Machine-learning estimates, not calculations

the Cu(111)–Sc2Si2O7(110) interface was studied in ML-predicted r2SCAN+rVV10 (remark: this method failed a lab check: a work of adhesion's change between two substrates), where its work of separation equals 0.75 J/m². GaAs(111)B (F-43m) on top of BaS3(100) (P-421m) was studied in ML-predicted r2SCAN+rVV10, where its work of separation equals 1.26 J/m².